Estimated by a model fitted to DFT

[ML-estimated r2SCAN+rVV10] P6/mmm YCu5(10-10) on Fd-3m YNi2(100): work of separation = 3 J/m²
[ML-estimated r2SCAN+rVV10] P6/mmm YGa2(0001) on Immm Li2PdO2(001) (remark: this method failed a lab check: work of separation): work of separation = 3.11 J/m²
[ML-estimated r2SCAN+rVV10] film of AgScSe₂(101̄4) on SnO(001): work of separation = 0.72 J/m²
[ML-estimated r2SCAN+rVV10] film of Ta₂Si(101) on Pm(0001): work of separation = 3.06 J/m²
[ML-estimated r2SCAN+rVV10] Pa-3 PdAs2(100) on I-42d AgAlSe2(101) (remark: this method failed a lab check: work of separation): work of separation = 0.8 J/m²
[ML-estimated r2SCAN+rVV10] Cmcm TaB(010) on P-3m1 Ta2C(0001): work of separation = 6.25 J/m²
[ML-estimated r2SCAN+rVV10] film of Ir(100) on t-ZrO₂(100) (remark: this method failed a lab check: work of separation): work of separation = 1.84 J/m²
[ML-estimated r2SCAN+rVV10] film of CoAl(110) on ScGe(001): work of separation = 2.76 J/m²